The following values are all machine-learning estimates of the named functional's results, rather than calculations or measurements. Some random noise has been added.

In this work, the binding energy (cost of moving the two defects far apart, all species neutral) for substitutional Na adjacent to W at an interstitial site in Ge (Fd-3m) at the surrogate HSE06 level is about 2.6 eV.
Within the surrogate r2SCAN approximation, the interface segregation energy (referenced to the dopant inside the semiconductor, negative if the best interface site attracts it) for the Yb3Si5/SiGe(001) heterointerface hosting the Au_i defect (remark: an idealized interface) takes the value -3.6 eV.
According to surrogate HSE06, the pair binding energy for the first-neighbour pair formed by the Si-on-N substitution and Ag on the B sublattice in bulk hexagonal BN (remark: all defects neutral) equals about 5.4 eV.
Estimated interfacial work of separation for the In(101)/LiF(001) (rock salt structure) stack with 12.7 H atoms per square nanometre between the layers (remark: not checked against measurements) (surrogate r2SCAN): 0.0 J/m².
Using surrogate HSE06, we find that the defect-defect binding energy for the first-neighbour pair formed by the C interstitial and the Mg-on-B substitution in BN (P63/mmc) (remark: all defects neutral) is about 3.4 eV.
For one Hf atom in an interstitial position at the interface between ScNiSi and Si(001) (remark: an idealized interface), the surrogate r2SCAN segregation energy (negative when the best interface site is more stable than a site inside the semiconductor) is -1.7 eV.
Density functional theory with surrogate HSE06 puts the binding energy (separated minus paired, all defects neutral) for a defect pair in monolayer MoTe2 with the Be-on-Te substitution next to the F-on-Mo substitution at 3.4 eV.
For interstitial Zn with Bi at a site normally held by Si as its nearest neighbour in Si, the neutral binding energy (referenced to the two isolated neutral defects, positive if pairing is favoured) at the surrogate HSE06 level of theory is about 0.3 eV.
Result for Ag(111) on LaInO3(010) (orthorhombic perovskite structure) with C at a dose of 4.9e14 cm^-2 between them (remark: not checked against measurements), surrogate r2SCAN level, separation energy per unit area (after relaxation, impurity kept on the side that minimizes the energy): about 0.1 J/m².
